ML-DFT (r2SCAN) gives the Zr2Cu/F-terminated diamond(111) contact an interfacial energy γ of -4.41 J m⁻².

ML-DFT (r2SCAN) gives the Nb3Pt/InAs(110) contact an interfacial energy γ of 0.76 J m⁻².

ML-DFT (r2SCAN) gives the TaMoN/GaSb(110) contact an interfacial energy γ of 0.54 J m⁻².

ML-DFT (r2SCAN) gives the TiRh3/BP(110) contact an interfacial energy γ of 0.96 J m⁻².